Estimated by a model fitted to DFT

With estimated HSE06, we obtain for aluminum at an oxygen site paired with substitutional tin on the aluminum sublattice in sapphire (Al2O3) (remark: shallow levels aren't counted) a transition level above valence band (+4/+2) of 3.01 eV. Calculations on Sc on In's site next to interstitial C in bixbyite In2O3 (space group Ia-3) with ML-estimated HSE06 (remark: shallow levels aren't counted) yield a ε(+4/+2) above the valence band maximum of 1.83 eV. Calculations on S substituting for Ge next to a Cr atom at an interstitial site in zinc-blende SiGe (an ordered alloy) with surrogate HSE06 (remark: shallow levels aren't counted) yield an energy of the +2/+1 transition above the valence band top of 0.3 eV. Calculations on a nearest-neighbor pair of silicon in place of one carbon atom and indium at a silicon site in 4H-SiC (space group P63mc) with ML-estimated HSE06 (remark: shallow levels aren't counted) yield a 0/-1 charge-state transition energy above the VBM of 1.4 eV. With ML-predicted HSE06, we obtain for the nearest-neighbour configuration of one Mn atom in place of a host Ga atom and Al occupying one Ga site in β-Ga2O3 (remark: shallow levels aren't counted) a +2/+1 level, VBM-referenced of 0.54 eV. Calculations on a complex of an Y_Hf substitution and an extra, interstitial Co atom in polar orthorhombic HfO2 with ML-HSE06 (remark: shallow levels aren't counted) yield a thermodynamic +2/+1 level above the valence band of 1.73 eV. With surrogate HSE06, we obtain for Al occupying one Hf site paired with Be substituting for Hf at nearest-neighbour distance in HfZrO4 (space group Pc) (an ordered alloy) (remark: shallow levels aren't counted) a thermodynamic +1/0 level above the valence band of 0.82 eV. Calculations on Mn on Ga's site next to Y on Ga's site in wurtzite GaN (space group P63mc) with ML-predicted HSE06 (remark: shallow levels aren't counted) yield a location of ε(+2/+1) above the valence band edge of 0.39 eV.